These calculated values have been blurred a little, so none is exact

approximate HSE06 run on 4H-SiC (P6₃mc), O dopant on a C site next to a missing C atom finished: pairing energy (p-type limit, EF = Ev, isolated defects minus complex) = -1.71 eV
approximate HSE06 run on diamond cubic Si, substitutional In next to a Li interstitial finished: pairing energy (neutral defects, isolated defects minus complex) = 1.68 eV
approximate HSE06 run on zinc-blende GaAs (F-43m), Ga-on-As antisite next to a missing As atom (remark: Ga_As–v_As can rearrange into a lower defect) finished: (2+/+) double donor level above the valence band = 0.44 eV
approximate HSE06 run on rhombohedral perovskite LaAlO₃, Si dopant on an Al site next to a missing La atom (remark: the host may rearrange around Si_Al–v_La(+2); a lower state of Si_Al–v_La(+2) may be missing; the host may rearrange around Si_Al–v_La(+1)) finished: (2+/+) double donor level below the conduction band = 5.02 eV
approximate HSE06 run on Hf1 O4 Zr1 (Pc), W dopant on a Hf site next to a H interstitial, long-range-ordered alloy finished: (2+/+) double donor level above the valence band = 3.37 eV
approximate HSE06 run on zinc-blende InP (F-43m), O on P's site next to a vacancy of In (remark: O_P–v_In can rearrange into a lower defect; v_In can rearrange into a lower defect) finished: pairing energy (O_P⁺ + v_In⁻ -> (O_P-v_In)⁰, isolated defects minus complex) = 1.58 eV
approximate HSE06 run on wurtzite AlN (P63mc), Ga on Al's site next to a vacancy of N finished: (2+/+) double donor level above the valence band = 1.03 eV
approximate HSE06 run on monoclinic ZrO₂ (P2₁/c), C dopant on an O site next to a Ti dopant on a Zr site finished: pairing energy (EF = Ev + Eg/2, isolated defects minus complex) = 1.44 eV